Estimated by a model fitted to DFT

Compound & Space group & Case & Theory & Remark & Result \\
\hline
β-gallia & C2/m, monoclinic & interstitial Sb (Sb_i) diffusion, +1 charge state & ML-DFT (r2SCAN) & - & migration barrier 0.51 eV \\
2H-tungsten(IV) selenide & - & Mg_W–Co_i pair & estimated hybrid DFT (HSE06) & - & binding energy (positive if they attract) (Mg_W(-1) + Co_i(+1) → Mg_W–Co_i(0)) 0.88 eV \\
monoclinic zirconium oxide & P21/c, monoclinic & V_Zr-mediated Ca_Zr diffusion, -6 charge state & ML-estimated DFT (r2SCAN) & - & migration barrier 2.45 eV \\
indium(III) phosphide & - & F_P–Ga_P pair & ML-predicted hybrid DFT (HSE06) & shallow levels aren't counted & transition level below conduction band (+2/+1) 1.02 eV \\
C & Fd-3m & Cl on C's site next to Si on C's site & surrogate hybrid DFT (HSE06) & - & binding energy (positive if they attract) (Cl_C(+3) + Si_C(0) → Cl_C–Si_C(+3)) 0.05 eV \\
zinc(II) selenide & - & Ga_Zn–Ti_Zn pair & surrogate hybrid DFT (HSE06) & - & binding energy (positive if they attract) (Ga_Zn(+1) + Ti_Zn(+2) → Ga_Zn–Ti_Zn(+3)) -0.6 eV \\
4H-carborundum & - & Te_Si–Cu_i pair & ML-estimated hybrid DFT (HSE06) & - & binding energy (positive if they attract) (Fermi level at the valence band's top) -0.87 eV \\
α-quartz germanium oxide & P3121, trigonal & Nb_Ge–Si_Ge pair & ML-estimated hybrid DFT (HSE06) & - & binding energy (positive if they attract) (Nb_Ge(0) + Si_Ge(0) → Nb_Ge–Si_Ge(0)) 0.1 eV \\
α-aluminium oxide & R-3c, rhombohedral & Fe_Al–Zn_Al pair & estimated hybrid DFT (HSE06) & - & binding energy (positive if they attract) (Fe_Al(+2) + Zn_Al(0) → Fe_Al–Zn_Al(+2)) 0.25 eV \\
zinc(II) oxide & - & La_Zn–Ta_Zn pair & ML-hybrid DFT (HSE06) & shallow levels aren't counted & transition level below conduction band (+2/+1) 0.11 eV \\
germanium & - & Ga_Ge–K_i pair & estimated hybrid DFT (HSE06) & - & binding energy (positive if they attract) (Fermi level at the valence band's top) 0.42 eV \\
m-hafnium dioxide & - & B_Hf–B_Hf pair & ML-hybrid DFT (HSE06) & - & binding energy (positive if they attract) (between neutral defects) 1.57 eV \\
aluminium nitride & - & Ca_Al–Cr_i pair & ML-estimated hybrid DFT (HSE06) & shallow levels aren't counted & transition level above valence band (+3/+2) 0.14 eV \\
zinc-blende Si0.5Ge0.5 & - & N_Ge–C_i pair, an ordered alloy & ML-estimated hybrid DFT (HSE06) & - & binding energy (positive if they attract) (N_Ge(+1) + C_i(0) → N_Ge–C_i(+1)) 2.27 eV \\
disilicon dinitride oxide & Cmc21, orthorhombic & B_Si–Fe_Si pair & estimated hybrid DFT (HSE06) & - & binding energy (positive if they attract) (B_Si(-1) + Fe_Si(-2) → B_Si–Fe_Si(-3)) -1.08 eV \\
rhombohedral lithium metatantalate & R3c, rhombohedral & V_O-mediated Te_O diffusion, neutral & surrogate DFT (r2SCAN) & - & migration barrier 3.53 eV \\
c-indium sesquioxide & - & W dopant on an In site complexed with interstitial vanadium & ML-predicted hybrid DFT (HSE06) & - & binding energy (positive if they attract) (W_In(+3) + vanadium_i(+1) → W_In–vanadium_i(+4)) -1.08 eV \\
rutile stannic oxide & P42/mnm, tetragonal & N_O–H_i pair & ML-estimated hybrid DFT (HSE06) & shallow levels aren't counted & transition level above valence band (+5/+1) 0.45 eV \\
hafnon (hafnium orthosilicate) & - & Ta_Si–V_O pair & ML-estimated hybrid DFT (HSE06) & - & binding energy (positive if they attract) (between neutral defects) 1.71 eV \\
elemental silicon & - & H_i–Li_i pair & ML-estimated hybrid DFT (HSE06) & - & binding energy (positive if they attract) (H_i(+1) + Li_i(+1) → H_i–Li_i(+2)) -0.31 eV \\
alpha-quartz silicon dioxide & P3221, trigonal & As_Si–Na_i pair & ML-hybrid DFT (HSE06) & - & binding energy (positive if they attract) (As_Si(+1) + Na_i(+1) → As_Si–Na_i(+2)) -1.27 eV \\
2H-molybdenum(IV) sulfide & P63/mmc, hexagonal & Ag_Mo–Si_S pair & surrogate hybrid DFT (HSE06) & shallow levels aren't counted & transition level below conduction band (-1/-2) 0.4 eV \\
ordered Hf0.5Zr0.5O2 & Pc, monoclinic & W_Hf–Na_i pair, an ordered alloy & estimated hybrid DFT (HSE06) & shallow levels aren't counted & transition level above valence band (0/-2) 4.71 eV \\
wurtzite GaN & P63mc & interstitial Cr next to interstitial Cu & estimated hybrid DFT (HSE06) & - & binding energy (positive if they attract) (Cr_i(+2) + Cu_i(+1) → Cr_i–Cu_i(+3)) -0.35 eV \\